A fitted model's guesses for possibly hypothetical materials (not simulated directly):

ML-r2SCAN with HSE06 band edges run on c-BN(110)–AuGa interface (remark: this method failed a lab check) finished: electron barrier = 2.33 eV
ML-r2SCAN with HSE06 band edges run on β-Ga2O3(100)–OsO2 interface (remark: this method failed a lab check) finished: electron barrier = 1.66 eV
ML-r2SCAN with HSE06 band edges run on ZnO(000-1)–ErH2 interface (remark: this method failed a lab check; 4f levels left out) finished: electron barrier = -0.01 eV
ML-r2SCAN with HSE06 band edges run on AlGaAs2(110)–Pd2B interface (remark: this method failed a lab check) finished: electron barrier = 0.94 eV